Estimated by a model fitted to DFT

{"compound": "monoclinic ZrO2", "system": "Mn-Nb pair (MnZr–NbZr)", "method": "ML-HSE06", "association energy (isolated defects minus complex) for neutral defects [eV]": 2.12}
{"compound": "ceria (CeO2)", "space_group": "Fm-3m", "system": "Ga on Ce's site next to P on Ce's site", "method": "estimated HSE06", "association energy (isolated defects minus complex) for neutral defects [eV]": 3.11}
{"compound": "zinc-blende GaAs", "space_group": "F-43m", "system": "Li on Ga's site next to a vacancy of Ga", "method": "estimated HSE06", "remark": "shallow levels aren't counted", "(-/2-) CTL above the VBM [eV]": 0.66}
{"compound": "ferroelectric orthorhombic HfO2", "system": "Li-Sr pair (LiHf–SrHf)", "method": "surrogate HSE06", "remark": "shallow levels aren't counted", "(2-/3-) CTL below the CBM [eV]": 4.39}
{"compound": "sphalerite (ZnS)", "system": "Ag-Ni pair (Ag_Zn–Ni_i)", "method": "surrogate HSE06", "association energy (isolated defects minus complex) for neutral defects [eV]": 1.63}
{"compound": "hexagonal La2O3", "space_group": "P-3m1", "system": "C on O's site next to S on O's site", "method": "estimated HSE06", "remark": "shallow levels aren't counted", "(0/2-) CTL above the VBM [eV]": 3.85}
{"compound": "3C-SiC", "space_group": "F-43m", "system": "Hf on C's site next to a vacancy of C", "method": "surrogate HSE06", "association energy (isolated defects minus complex) for (Hf_C–V_C)^× from Hf_C^× + V_C^× [eV]": 2.38}
{"compound": "wurtzite AlN", "space_group": "P63mc", "system": "Ge on Al's site next to interstitial Li", "method": "estimated HSE06", "remark": "shallow levels aren't counted", "(-/2-) CTL above the VBM [eV]": 5.58}
{"compound": "rhombohedral YOF", "system": "migration of the Hf interstitial, q = +4", "method": "ML-estimated r2SCAN", "migration barrier [eV]": 2.13}
{"compound": "2H-WSe2", "space_group": "P63/mmc", "system": "F on Se's site next to K on W's site", "method": "surrogate HSE06", "association energy (isolated defects minus complex) for Fermi level at the conduction band minimum [eV]": 2.41}
{"compound": "alpha-Al2O3", "system": "Y-Fe pair (Y_Al–Fe_i)", "method": "ML-predicted HSE06", "association energy (isolated defects minus complex) for (Y_Al–Fe_i)^• from Y_Al^× + Fe_i^• [eV]": 0.25}
{"compound": "rutile SnO2", "system": "vacancy-assisted diffusion of substitutional As on Sn sites, q = -3", "method": "surrogate HSE06", "migration barrier [eV]": 2.65}